Compound; Method; Remark; Separation energy per unit area [J m-2]
two-layer SMnSeO6; ML-r2SCAN+rVV10; this method failed a lab check; 0.358
bilayer TaPt2Se3; ML-r2SCAN+rVV10; this method failed a lab check; 0.381